All values below are estimates from a machine-learned model of what the named method would give, not calculations or measurements. Some random noise has been added.

With estimated r2SCAN, the dopant segregation energy (positive if the dopant prefers the semiconductor interior to every interface site) for one O atom in an interstitial position at the interface between thallium (hcp) and germanium(111) (remark: an idealized interface) is -1.1 eV.
For one Ag atom in an interstitial position at the germanium(001) face beneath a layer of tungsten disilicide (remark: an idealized interface), estimated r2SCAN gives the segregation energy (final minus initial energy as the dopant leaves the semiconductor interior for the best interface site) as -1.4 eV.
Using estimated r2SCAN, we find that the segregation energy per atom (most stable interface position minus a position inside the semiconductor) for an extra Nb atom between lattice sites at the boundary between silicon(001) and a film of potassium (bcc) (remark: an idealized interface) is 0.06 eV.
For P occupying one Si site where calcium meets silicon(001) (remark: an idealized interface), the dopant segregation energy at the estimated r2SCAN level of theory is -1.8 eV.
Estimated r2SCAN puts the interfacial dopant segregation energy for a single Ag interstitial sitting between the a-Ga₀.₉Al₀.₁O₁.₅ film and the silicon(001) surface (remark: an idealized interface; a learned potential made the glass) at about -1.4 eV.
According to estimated r2SCAN, the segregation energy (final minus initial energy as the dopant leaves the semiconductor interior for the best interface site) for an interstitial Mo atom located at the silicon(110)/Ni₂Ga₃ boundary (remark: an idealized interface) equals -1.5 eV.
At the estimated r2SCAN level, the interfacial segregation energy for the Be-on-Si substitution at an interface site in the Y₅Sn₃/silicon(001) stack (remark: an idealized interface) is -1.8 eV.
For reference, the estimated r2SCAN energy of segregation (dopant at the optimal interface site minus dopant in the semiconductor) for B at a site normally held by Si at the silicon(111) face beneath a layer of tungsten carbide (WC type) (remark: an idealized interface) is -0.33 eV.
The table lists the estimated r2SCAN solute segregation energy (energy with the dopant at its preferred interface site less that with it in the semiconductor) for an extra Cr atom between lattice sites at the boundary between germanium(001) and a film of Y₃Si₅ (remark: an idealized interface) as -3.1 eV.
We report the estimated r2SCAN interfacial segregation energy for the Fe interstitial at the buried interface of tantalum trialuminide-covered silicon(001) (remark: an idealized interface) as about -2.1 eV.
The entry for the O interstitial at the SiGe(001) face beneath a layer of dizirconium silicide (remark: an idealized interface) records the estimated r2SCAN interfacial dopant segregation energy as -2.4 eV.
Density functional theory with estimated r2SCAN puts the dopant segregation energy (positive if the dopant prefers the semiconductor interior to every interface site) for the gadolinium/silicon(001) interface with an interstitial O atom (remark: an idealized interface) at about -1.2 eV.
According to estimated r2SCAN, the best-site segregation energy (interface minus semiconductor interior) for Mg substituting for Si at the plane of contact between lead and silicon(111) (remark: an idealized interface) equals -1.59 eV.
For an extra vanadium atom between lattice sites at the junction of rhenium and SiGe(001) (remark: an idealized interface), estimated r2SCAN gives the bulk-to-interface segregation energy as -2.41 eV.
Next is one Al atom in an interstitial position at an interface site in the niobium trialuminide/silicon(001) stack (remark: an idealized interface), where estimated r2SCAN puts the segregation energy (negative when the best interface site is more stable than a site inside the semiconductor) at -1.4 eV.
In this work, the energy of segregation (dopant at the optimal interface site minus dopant in the semiconductor) for the ytterbium/germanium(110) interface with a single Al atom replacing Ge (remark: an idealized interface) at the estimated r2SCAN level is -0.9 eV.
Using estimated r2SCAN, we find that the dopant segregation energy (positive if the dopant prefers the semiconductor interior to every interface site) for the Be-on-Si substitution at the plane of contact between cadmium and silicon(111) (remark: an idealized interface) is -0.4 eV.
The estimated r2SCAN number for the interfacial segregation energy (energy at the preferred interface site, taking the semiconductor interior as zero) of a single As atom replacing Ge at the interface of germanium(110) with an overlayer of tantalum carbide (remark: an idealized interface) is about -1.0 eV.
